Estimates for ideal, clean interfaces

[estimated r2SCAN+rVV10] LaRh (001)/Ti3InN (100) interface: work of separation = 2.61 J/m2
[estimated r2SCAN+rVV10] V8N (110)/LiI (100) interface (remark: this method failed a lab check: work of separation): work of separation = 0.89 J/m2
[estimated r2SCAN+rVV10] Ti9Se2 (010)/B (01-12) interface (remark: this method failed a lab check: work of separation): work of separation = 3.24 J/m2
[estimated r2SCAN+rVV10] TaNi3 (010)/NaMgAs (001) interface (remark: this method failed a lab check: work of separation): work of separation = 1.95 J/m2